Machine-learning estimates, not calculations

[ML-HSE06 hybrid DFT] α-Al2O3 (R-3c), Mn on Al's site next to Si on O's site (remark: shallow levels aren't counted): (4+/5+) defect level above the top of the valence band = 1.68 eV
[estimated HSE06 hybrid DFT] quartz (silicon dioxide) (No. 154), As_{O}–Cr_{i} (remark: shallow levels aren't counted): (-/0) defect level above the top of the valence band = 6.06 eV
[ML-estimated HSE06 hybrid DFT] monoclinic hafnia (No. 14), Cr_{i}–F_{i} (remark: shallow levels aren't counted): (-/0) defect level above the top of the valence band = 4 eV
[ML-estimated HSE06 hybrid DFT] wurtzite aluminum nitride, B_{Al}–O_{N} (remark: shallow levels aren't counted): (-/+) defect level above the top of the valence band = 5.05 eV
[ML-estimated HSE06 hybrid DFT] 4H-silicon carbide (No. 186), Na_{Si}–H_{i} (remark: shallow levels aren't counted): (2-/-) defect level above the top of the valence band = 1.58 eV
[ML-HSE06 hybrid DFT] β-Ga2O3 (C2/m), Mo on Ga's site next to S on O's site (remark: shallow levels aren't counted): (+/2+) defect level above the top of the valence band = 1.97 eV
[ML-HSE06 hybrid DFT] h-boron nitride, Nb_{B}–Ti_{B} (remark: shallow levels aren't counted): (0/+) defect level above the top of the valence band = 2.86 eV